Estimates, from a fitted model

# ML-estimated fusion temperature [kelvin]; ML-estimated Debye temperature θ_D [K]; ML-estimated coefficient of thermal conductivity [W/(m K)]; ML-estimated bulk modulus [GPa]
InRhO3, 1700 427 8 208
AlH9C3, 300 328 3.8 8.4
MoYb2Sn, 1400 183 3.8 71
NbCu, 1500 332 42 162
Cs2SrBr4, 970 129 0.72 14.9
K8CeO6, 1200 322 2.0 42.0
Rb2ZrBr6, 1000 136 0.58 13.1
KMgI3, 720 138 0.58 15.8